Machine-learning estimates, not calculations

| Crystal | Symmetry | System | Theory | Remark | Result |
|---|---|---|---|---|---|
| 3C-SiC | - | interstitial Cu as a nearest neighbour of N substituting for C | surrogate HSE06 | shallow levels aren't counted | ε(+2/0) above the valence band maximum 1.5 eV |
| monoclinic ZrO2 | P21/c | Cu_Zr substitution paired with a Si atom occupying a Zr site | ML-predicted HSE06 | shallow levels aren't counted | energy of the +2/+1 transition above the valence band top 0.32 eV |
| hexagonal La2O3 | P-3m1 | Ti substituting for La and Hf substituting for La on neighbouring sites | surrogate HSE06 | shallow levels aren't counted | transition level above valence band (+2/+1) 3.9 eV |
| rutile (TiO2) | - | Mn on Ti's site next to Nb on Ti's site | ML-HSE06 | shallow levels aren't counted | +1/0 thermodynamic level (from VBM) 1.67 eV |
| tungstenite (WS2) | P63/mmc | single Fe interstitial directly beside the Be-on-W substitution | ML-predicted HSE06 | shallow levels aren't counted | transition level above valence band (-1/-2) 1.4 eV |
| zinc-blende GaP | - | O substituting for P next to Ti replacing a Ga atom | ML-estimated HSE06 | shallow levels aren't counted | 0/-1 thermodynamic level (from VBM) 1.66 eV |
| wurtzite GaN | - | nearest-neighbour pair of Se at a site normally held by N and Ca at a site normally held by Ga | ML-predicted HSE06 | shallow levels aren't counted | +1/0 level, VBM-referenced 0.31 eV |
| HfZrO4 | Pc | Hf on O's site next to In on Zr's site, an ordered alloy | ML-estimated HSE06 | shallow levels aren't counted | position of the -2/-3 level above the VBM 5.06 eV |